Estimates, from a fitted model

Columns: ML-estimated band gap [eV]; ML-estimated bulk modulus [gigapascals]
Li0.85Ag0.15SnAsS4 is 1.93 25.6
YbTbS3 (Pnma) is 1.82 81
TlInSe1.4As0.6 is 0.93 27.5
HfS0.67Se1.33 is 1.37 37.2
Ba2HgSi2S7 is 3.31 39.2
Mn0.95Ca0.05Te6O13 (R-3) is 2.94 52
Cr0.94V0.06Si2 is 0.41 173
CsTbTe2 is 2.26 28.9
KEuH2C2WO9 is 2.77 43.9
Br6Hg0.5Pb3.5Se is 2.50 23.7
EuErNaS3 is 2.22 49.7
CsTb(SO3)2 is 5.68 34.7
Cr1.98Ga0.02O3 is 3.31 233
Hg0.92Cd0.08Te is 0.16 43.5
Sc10Cd2O17 is 5.35 180
Li0.9Ag0.1Br is 5.42 24.9
CsLaSiS3.9O0.1 is 3.96 24.6
Sr10Ca5As2S20 is 2.65 49.1
ZnInPO is 1.62 89
AgLaGeS4 is 2.85 46.5
Yb3Cu3Hg2S8 is 1.61 69
VTa6Bi3O25 is 2.77 112
CuGaSeTe0.7O0.3 is 1.40 64
Ga0.72Sb1.28Se0.006 is 0.54 47.3
Mg0.01Ga0.99P0.99S0.01 is 2.27 86
Ta3AgSe2O12 is 3.65 75
LaBa4As3.74I2.26 is 1.10 33.3
Ag0.96Cu0.04P15 is 1.46 28.9
Cs2SnBr5.72Cl0.28 is 3.04 10.8
BaRuSF is 1.26 73
Ga3Te2.8Se0.2 is 1.59 32.2
LuNb2NO5 is 2.52 178